Estimates for ideal, clean interfaces

Nd(0001) (P6_3/mmc)/NaF(100) (Fm-3m) by ML-r2SCAN+rVV10 (remark: this method failed a lab check: work of separation) → separation work 0.5 J m-2
Ccce AuSn4(001) on Im-3m Nb(110) by ML-r2SCAN+rVV10 → separation work 2.8 J m-2
DyNiSb(110) (F-43m)/AlSb(110) (F-43m) by ML-r2SCAN+rVV10 → separation work 1.7 J m-2
Pm-3m ScPt3(111) on P63/mmc RhTe(10-10) by ML-r2SCAN+rVV10 → separation work 1.9 J m-2
P4/mmm MnGa(001) on Cmc21 Si2N2O(100) by ML-r2SCAN+rVV10 (remark: this method failed a lab check: work of separation) → separation work 2.7 J m-2
Co2Al9(001) (P2_1/c)/CrB4(100) (Pnnm) by ML-r2SCAN+rVV10 → separation work 4.5 J m-2
Al(111)/Y2Si2O7(110) by ML-r2SCAN+rVV10 (remark: this method failed a lab check: a work of adhesion's change between two substrates) → ideal work of separation (W_sep) 1 J m-2
Fm-3m LuS(100) on R32 Ni3S2(10-11) by ML-r2SCAN+rVV10 → separation work 1.8 J m-2
Fm-3m HoS(100) on Pnma Ir3Si4(100) by ML-r2SCAN+rVV10 → separation work 2 J m-2
SrO(100) (Fm-3m)/CaPtO3(110) (Cmcm) by ML-r2SCAN+rVV10 → separation work 1.1 J m-2
Pt2Te3(0001) (R-3m)/W(110) (Im-3m) by ML-r2SCAN+rVV10 → separation work 2 J m-2
Hf2Si(101) (I4/mcm)/RbHoSe2(10-11) (R-3m) by ML-r2SCAN+rVV10 (remark: this method failed a lab check: work of separation) → separation work 1.1 J m-2
I4/m Ti4O5(100) on Pnma PdSi(101) by ML-r2SCAN+rVV10 → separation work 2.3 J m-2
YZn(111) (Pm-3m)/Ca3VN3(001) (Cmcm) by ML-r2SCAN+rVV10 (remark: this method failed a lab check: work of separation) → separation work 1.8 J m-2
YB6(110) (Pm-3m)/BaZnO2(0001) (P3_121) by ML-r2SCAN+rVV10 (remark: this method failed a lab check: work of separation) → separation work 2 J m-2
Pt2Te3(0001) (R-3m)/Bi(01-15) (R-3m) by ML-r2SCAN+rVV10 → separation work 0.3 J m-2
Fm-3m ZrO2(111) on R-3m GeSb2Te4(0001) by ML-r2SCAN+rVV10 → separation work 0.3 J m-2
V(111) (Im-3m)/LaAlO3(110) (Pm-3m) by ML-r2SCAN+rVV10 (remark: this method failed a lab check: work of separation) → separation work 2.2 J m-2
NiAs(10-11) (P6_3/mmc)/Ti2C(110) (Fd-3m) by ML-r2SCAN+rVV10 → separation work 4.5 J m-2
Pt(111) (Fm-3m)/Ba2HfS4(001) (I4/mmm) by ML-r2SCAN+rVV10 (remark: this method failed a lab check: work of separation) → separation work 1.5 J m-2
Pt(111) (Fm-3m)/LiC(011) (Immm) by ML-r2SCAN+rVV10 (remark: this method failed a lab check: work of separation) → separation work 2.2 J m-2
Mn3Ga(001) (I4/mmm)/OsAs2(010) (Pnnm) by ML-r2SCAN+rVV10 (remark: this method failed a lab check: work of separation) → separation work 3 J m-2
PrPt2(110) (Fd-3m)/MgB2(0001) (P6/mmm) by ML-r2SCAN+rVV10 → separation work 4.1 J m-2
SrAg5(0001) (P6/mmm)/Bi2O2Se(112) (I4/mmm) by ML-r2SCAN+rVV10 (remark: this method failed a lab check: work of separation) → separation work 1.4 J m-2